Surrogate-model predictions (not first-principles results):

MgBa3Si8 [#155], (10-14) face
functional: ML-r2SCAN meta-GGA
γ_surf: 0.69 J m-2

InCoHg [Cmcm], (021) surface
functional: ML-DFT-LDA
γ_surf: 0.89 J m-2

ordered Al0.8In0.05Ga0.15Sb [#44], (110) face
functional: ML-r2SCAN meta-GGA
γ_surf: 0.64 J m-2

SrYFeGe2Bi2Rh3 [#82], (102) face
functional: ML-r2SCAN meta-GGA
γ_surf: 0.94 J m-2